Surrogate-model predictions

ML-predicted r2SCAN+rVV10 gives the PdGe (101) [Pnma]/CuSe2 (101) [Pnnm] interface a work of separation per unit area of 1.2 J/m². ML-predicted r2SCAN+rVV10 predicts that the Ir (100) [Fm-3m]/NaYS2 (10-14) [R-3m] interface (remark: this method failed a lab check: work of separation) has a work of separation per unit area of 1.7 J/m².